ML-HSE06 with spin–orbit coupling gives the junction between AlN and In0.1875Al0.8125N (substrate: In0.3125Al0.6875N(0001)) (remark: this method failed a lab check) a ΔEc (In0.1875Al0.8125N relative to AlN) of -0.93 eV.